Output of a DFT surrogate for known or invented materials (not simulated directly)

Task: estimate the ML-DD-RSH-CAM result for Se vacancy in SrNd2Se4 (I-42d) (remark: further charges may be stable; 4f levels left out).
Answer: ε(0/+1) − E$_{v}$ 2.39 eV

Q: What does ML-r2SCAN meta-GGA give for the (12-31) surface of NiFeGe (P-3m1)?
A: The work function is 4.59 eV.

Q: What does ML-r2SCAN meta-GGA give for the (105) surface of AcPt2B2Sr (I4/mmm)?
A: The γ$_{surf}$ is 0.95 J/m².

Task: estimate the ML model of a dielectric-dependent hybrid with spin–orbit coupling result for the β-(In$_{x}$Ga$_{1-x}$)$_{2}$O$_{3}$ (x = 0.125)–β-AlGaO$_{3}$ heterointerface (substrate: β-Al$_{0.75}$In$_{0.25}$GaO$_{3}$(001)) (remark: this method failed a lab check).
Answer: band offset VBM(β-In$_{0.25}$Ga$_{1.75}$O$_{3}$) − VBM(β-AlGaO$_{3}$) 0.11 eV